Output of a DFT surrogate for known or invented materials (not calculations):

- Zr2IrGeSi (C2/m): ML-r²SCAN second-order elastic constant C33 291 GPa
- Ba₃Pt₂Ag₄ (C2/m, No. 12): ML-r²SCAN reflectivity at 450 nm 42.4 %
- Rb2Ca6TlAs4O24 (P1): ML-r2SCAN shifted to the HSE06 gap νd 23.9
- La₂Ni₄Si₃ (Cmce, No. 64): ML-r²SCAN reflectivity at 650 nm 52.6 %
- Fm-3m Ir2P(111) on P63/mmc Re(10-10), fit 4: ML-r2SCAN+rVV10 contact potential difference V_CPD 0.28 eV
- Co₂InYO₆ (R3, No. 146): ML-r²SCAN ratio of bulk to shear moduli (K/G) 2.14
- lithium zinc germanate (Pmn2₁, No. 31): ML-r²SCAN largest longitudinal piezoelectric voltage constant 114 mV m/N
- Te2PtSn (P21/m): ML-r²SCAN resistivity–mean free path product (ρλ) 30.8 ×10⁻¹⁶ Ω m²
- Ag4Au3Pd (Immm): ML-r²SCAN imaginary part of the dielectric constant due to interband transitions at 2 eV 6.64
- Tm2SiNi2Sn (P-62m): ML-r²SCAN (remark: 4f moments left out) energy of the lowest non-ferromagnetic order relative to the ferromagnetic state 2 meV per magnetic atom
- TlBi₂RuO₈ (Cmmm, No. 65): ML-r²SCAN universal anisotropy index A^U 2.79
- NiRu (P4/mmm): ML-r²SCAN imaginary part of the dielectric constant due to interband transitions at 2 eV 37.2
- CaMg₂Al₉ (R-3m, No. 166): ML-r²SCAN electronic density of states at the Fermi level N(EF) 0.401 per eV per atom
- YPt2Au8 (C2/m): ML-r²SCAN imaginary part of the dielectric constant due to interband transitions at 5 eV 6.43
- F-43m ZnSe(110) on C2/c BiVO4(010): ML-r2SCAN+rVV10 with HSE06 band edges electron barrier from BiVO₄ into ZnSe 1.08 eV
- CuGaAl₄Se₈ (P-42m, No. 111): ML-r2SCAN shifted to the HSE06 gap ideal solar cell efficiency for a 0.5 μm thick absorber with direct absorption only 14.4 %